# Estimates from a network trained on simulations for real and hypothetical materials

[ML-r²SCAN+rVV10 with HSE06 band edges] film of ThIr5 (0001) on Nb2O5 (001) (remark: this method failed a lab check): electron barrier = 0.5 eV
[ML-r²SCAN+rVV10 with HSE06 band edges] film of Pd3Te2 (010) on rhombohedral Al2O3 (0001) (remark: this method failed a lab check): electron barrier = 5.2 eV
[ML-r²SCAN+rVV10 with HSE06 band edges] film of Co2Si (101) on BaNb2O6 (021) (remark: this method failed a lab check): electron barrier = 0.5 eV
[ML-r²SCAN+rVV10 with HSE06 band edges] R-3m PdCoO2(0001) on Cmcm InI(111), fit 3 (remark: this method failed a lab check): electron barrier = 0.6 eV
[ML-r²SCAN+rVV10 with HSE06 band edges] film of IrO2 (110) on BaPdS2 (110) (remark: this method failed a lab check): electron barrier = 0.4 eV
[ML-r²SCAN+rVV10 with HSE06 band edges] C2/m TaSb2(001) on F-43m ZnSe(110) (remark: this method failed a lab check): electron barrier = 0.8 eV
[ML-r²SCAN+rVV10 with HSE06 band edges] film of SmRh (110) on Sc2Si2O7 (110) (remark: this method failed a lab check; 4f levels left out): electron barrier = 1.3 eV
[ML-r²SCAN+rVV10 with HSE06 band edges] film of Zr5Te4 (100) on CaHCl (001) (remark: this method failed a lab check): electron barrier = 1.2 eV
[ML-r²SCAN+rVV10 with HSE06 band edges] film of CoSn (0001) on Dy2O2Te (103) (remark: this method failed a lab check; 4f levels left out): electron barrier = 0.6 eV
[ML-r²SCAN+rVV10 with HSE06 band edges] film of LaSb (100) on Li2AgSb (110), fit 2 (remark: this method failed a lab check): electron barrier = 1.0 eV
[ML-r²SCAN+rVV10 with HSE06 band edges] Fm-3m TaC(100) on Fm-3m RbCl(100) (remark: this method failed a lab check): electron barrier = 1.8 eV
[ML-r²SCAN+rVV10 with HSE06 band edges] film of Zr2Si (101) on RbYS2 (10-14) (remark: this method failed a lab check): electron barrier = 0.5 eV
[ML-r²SCAN+rVV10 with HSE06 band edges] film of V2GaC (0001) on MgS (100) (remark: this method failed a lab check): electron barrier = 0.2 eV
[ML-r²SCAN+rVV10 with HSE06 band edges] P-31c Ti3O(10-11) on F-43m ZnS(110) (remark: this method failed a lab check): electron barrier = 1.1 eV
[ML-r²SCAN+rVV10 with HSE06 band edges] film of TaN (11-20) (P-6m2) on Ba2ZnAs2 (010) (remark: this method failed a lab check): electron barrier = 0.2 eV
[ML-r²SCAN+rVV10 with HSE06 band edges] film of RuB2 (110) on trigonal Si3N4 (10-10) (remark: this method failed a lab check): electron barrier = 4.1 eV
[ML-r²SCAN+rVV10 with HSE06 band edges] I4/mcm Zr2Ni(101) on P212121 P2O5(101) (remark: this method failed a lab check): electron barrier = 2.2 eV
[ML-r²SCAN+rVV10 with HSE06 band edges] film of Co2MnGa (100) on NaInSe2 (01-12) (remark: this method failed a lab check): electron barrier = 0.1 eV
[ML-r²SCAN+rVV10 with HSE06 band edges] film of Pd5B2 (201) on hexagonal BN (0001) (remark: this method failed a lab check): electron barrier = 2.7 eV
[ML-r²SCAN+rVV10 with HSE06 band edges] film of hexagonal Co (0001) on BaS (100) (remark: this method failed a lab check): electron barrier = 0.4 eV
[ML-r²SCAN+rVV10 with HSE06 band edges] film of Ir3Ge7 (110) on Sr2GeSe4 (100) (remark: this method failed a lab check): electron barrier = 0.8 eV
[ML-r²SCAN+rVV10 with HSE06 band edges] film of TaSe3 (10-1) on tetragonal GeO2 (110) (remark: this method failed a lab check): electron barrier = 0.2 eV
[ML-r²SCAN+rVV10 with HSE06 band edges] Pnma NiGe(001) on Fm-3m Cs2GeF6(110), fit 2 (remark: this method failed a lab check): electron barrier = 2.2 eV
[ML-r²SCAN+rVV10 with HSE06 band edges] film of SrSn (010) on CuInTe2 (110) (remark: this method failed a lab check): electron barrier = 0.3 eV
[ML-r²SCAN+rVV10 with HSE06 band edges] film of AuSn4 (110) on ScAlO3 (110), fit 2 (remark: this method failed a lab check): electron barrier = 2.6 eV
[ML-r²SCAN+rVV10 with HSE06 band edges] film of ScS (100) on Cu3NbS4 (110), fit 2 (remark: this method failed a lab check): electron barrier = 0.6 eV
[ML-r²SCAN+rVV10 with HSE06 band edges] film of YH2 (110) on monoclinic Al2O3 (100) (remark: this method failed a lab check): electron barrier = 1.0 eV
[ML-r²SCAN+rVV10 with HSE06 band edges] film of Hf2Si (101) on monoclinic HfO2 (11-1) (remark: this method failed a lab check): electron barrier = 1.4 eV
[ML-r²SCAN+rVV10 with HSE06 band edges] film of ZrMo2 (100) on Sc2O2S (0001) (remark: this method failed a lab check): electron barrier = 0.7 eV
[ML-r²SCAN+rVV10 with HSE06 band edges] film of ZrGe (110) on Li3Sb (111) (remark: this method failed a lab check): electron barrier = 0.7 eV
[ML-r²SCAN+rVV10 with HSE06 band edges] Pm-3m HoRh(111) on Fm-3m Rb2S(111) (remark: this method failed a lab check; 4f levels left out): electron barrier = 0.0 eV
[ML-r²SCAN+rVV10 with HSE06 band edges] P4/mmm TiAl(101) on Pbam Bi2Al4O9(100) (remark: this method failed a lab check): electron barrier = 1.3 eV